Predictions of a model fitted to DFT for materials that may not exist (not calculations).

When La/Y site exchange in La$_{3}$O$_{6}$Y in R$\bar{3}$ (charge: 0) is calculated with ML-DFT (r2SCAN), the formation energy of a close antisite pair is 0.22 eV.
We ran ML-DFT (r2SCAN) on K and Ti on each other's sites in KHf2TiN4 in Pm (charge: 0) and found that its formation energy of a close antisite pair is 4.27 eV.
We ran ML-DFT (r2SCAN) on Gd/Tl site exchange in GdHf$_{2}$O$_{7}$Tl in Imma (charge: 0) and found that its formation energy of a close antisite pair is 0.57 eV.
We ran ML-DFT (r2SCAN) on Sr/Cu site exchange in CuO$_{12}$Pt$_{2}$Sr$_{7}$ in Pc (charge: 0) and found that its formation energy of a close antisite pair is 1.80 eV.
We ran ML-DFT (r2SCAN) on Al/Cs site exchange in Al$_{2}$Cs in I4/mcm (charge: 0) and found that its formation energy of a close antisite pair is 2.83 eV.
When Zn/Hf site exchange in Ga$_{2}$HfZn$_{20}$ in Fd$\bar{3}$m (charge: 0) is calculated with ML-DFT (r2SCAN), the formation energy of a close antisite pair is 1.74 eV.
When W/As site exchange in As$_{4}$Cu$_{3}$W in Cmc2$_{1}$ (charge: 0) is calculated with ML-DFT (r2SCAN), the formation energy of a close antisite pair is 3.64 eV.
We ran ML-DFT (r2SCAN) on Ir/Ni site exchange in Ir$_{2}$Ni in I4/mmm (charge: 0) and found that its formation energy of a close antisite pair is 0.19 eV.
We ran ML-DFT (r2SCAN) on U/Li site exchange in LiO$_{6}$PaU in Pbcn (charge: 0) and found that its formation energy of a close antisite pair is 3.02 eV.
We ran ML-DFT (r2SCAN) on N/S site exchange in Hf$_{2}$N$_{2}$S in P$\bar{3}$m1 (charge: 0) and found that its formation energy of a close antisite pair is 4.65 eV.
When Si/Ti site exchange in O$_{6}$SiTiV in P4$_{2}$nm (charge: 0) is calculated with ML-DFT (r2SCAN), the formation energy of a close antisite pair is 0.41 eV.
We ran ML-DFT (r2SCAN) on Se/In site exchange in C$_{2}$InSeTi$_{4}$ in P$\bar{6}$m2 (charge: 0) and found that its formation energy of a close antisite pair is 2.48 eV.
When B/Ca site exchange in B$_{36}$CCa$_{2}$Si$_{9}$ in R3m (charge: 0) is calculated with ML-DFT (r2SCAN), the formation energy of a close antisite pair is 6.65 eV.
We ran ML-r2SCAN+U on Cl/B site exchange in B$_{2}$CeClO$_{4}$ in P$\bar{1}$ (charge: 0) and found that its formation energy of a close antisite pair is 6.50 eV.
When Ti/Ru site exchange in Ca$_{3}$O$_{7}$RuTi in I4mm (charge: 0) is calculated with ML-r2SCAN+U, the formation energy of a close antisite pair is -0.29 eV.
We ran ML-r2SCAN+U on Co/La site exchange in AlCo$_{2}$LaO$_{5}$ in P6$_{3}$/mmc (charge: 0) and found that its formation energy of a close antisite pair is 3.57 eV.
When Ru and Mg on each other's sites in Mg4Si3Ru3Pb3 in P-62m (charge: 0) is calculated with ML-DFT (r2SCAN), the formation energy of a close antisite pair is 1.85 eV.
We ran ML-DFT (r2SCAN) on Sn/Ba site exchange in BaO$_{2}$Sn in P2$_{1}$/c (charge: 0) and found that its formation energy of a close antisite pair is 2.33 eV.
We ran ML-DFT (r2SCAN) on Mg and S on each other's sites in MgZn3S4 in I4/mmm (charge: 0) and found that its formation energy of a close antisite pair is 5.38 eV.
We ran ML-DFT (r2SCAN) on Si/Nb site exchange in BaNb$_{2}$O$_{8}$Si in P$\bar{3}$m1 (charge: 0) and found that its formation energy of a close antisite pair is 1.28 eV.
When As/Mg site exchange in As$_{2}$Mg$_{4}$O$_{9}$ in P2$_{1}$/c (charge: 0) is calculated with ML-DFT (r2SCAN), the formation energy of a close antisite pair is 3.25 eV.
When Ga/Fe site exchange in F$_{15}$Fe$_{3}$Ga$_{3}$P in C2/c (charge: 0) is calculated with ML-DFT (r2SCAN), the formation energy of a close antisite pair is 0.54 eV.
When Sr/Y site exchange in N$_{6}$SrY$_{5}$ in C2/m (charge: 0) is calculated with ML-DFT (r2SCAN), the formation energy of a close antisite pair is 0.29 eV.
We ran ML-DFT (r2SCAN) on Ga/B site exchange in B$_{25}$Ga$_{7}$ in P1 (charge: 0) and found that its formation energy of a close antisite pair is 2.62 eV.
We ran ML-DFT (r2SCAN) on P/Ge site exchange in GeP$_{3}$ in Pmmn (charge: 0) and found that its formation energy of a close antisite pair is 0.38 eV.
We ran ML-r2SCAN+rVV10 on Mg/Zn site exchange in ordered CaMg$_{0.5}$Zn$_{0.5}$Sn$_{2}$ in I$\bar{4}$m2 (charge: 0) and found that its formation energy of a close antisite pair is 0.00 eV.
We ran ML-r2SCAN+rVV10 on Cd/Cu site exchange in stannite CdCu$_{2}$SnTe$_{4}$ (charge: 0) and found that its formation energy of a close antisite pair is 0.18 eV.
We ran ML-r2SCAN+rVV10 on Sn/In site exchange in In$_{2}$SSn in I$\bar{4}$2d (charge: 0) and found that its formation energy of a close antisite pair is 0.75 eV.
When Ir/Sn site exchange in AlIr$_{4}$La$_{15}$Sn$_{18}$ in Fmm2 (charge: 0) is calculated with ML-DFT (r2SCAN), the formation energy of a close antisite pair is 1.31 eV.
When Be and Zn on each other's sites in Y3Be2ZnFe8Si9 in Cm (charge: 0) is calculated with ML-DFT (r2SCAN), the formation energy of a close antisite pair is -0.11 eV.
We ran ML-DFT (r2SCAN) on Hf/S site exchange in C$_{4}$HfS$_{3}$ in Pm$\bar{3}$m (charge: 0) and found that its formation energy of a close antisite pair is 5.42 eV.
We ran ML-DFT (r2SCAN) on Mn/S site exchange in Mg$_{3}$MnS$_{4}$ in P2/c (charge: 0) and found that its formation energy of a close antisite pair is 7.76 eV.